crystal & theory & remark & work of separation [J/m2] \\
\hline
rhodium (111)/fluorite-type strontium fluoride (111) interface & ML-r2SCAN+rVV10 & this method failed a lab check & 0.58 \\
rhenium (0001)/rhombohedral MoB2-type molybdenum diboride (01−12) interface & ML-r2SCAN+rVV10 & this method failed a lab check & 4.33 \\